Properties predicted by machine learning for materials that may not exist:

Q: What does ML-r2SCAN+rVV10 give for amorphous Zn50Sn42Zr4Nb4 oxide (remark: a learned potential made the glass)?
A: The energy of formation from the elements is -1.8 eV per atom.

Task: estimate the ML-r2SCAN+rVV10 result for melt-quenched amorphous Ge$_{43}$Si$_{27}$Se$_{30}$ (at.%) (remark: a learned potential made the glass).
Answer: energy of formation from the elements 0.0 eV per atom

Task: estimate the ML-DFT-r2SCAN result for melt-quenched amorphous W$_{27}$Zr$_{10}$B$_{63}$ (at.%) (remark: a learned potential made the glass).
Answer: energy of formation from the elements -0.2 eV per atom

Task: estimate the ML-r2SCAN+rVV10 result for melt-quenched amorphous Si$_{0.39}$Al$_{0.32}$La$_{0.29}$O$_{0.97}$N$_{0.48}$ (remark: a learned potential made the glass).
Answer: energy of formation from the elements -2.6 eV per atom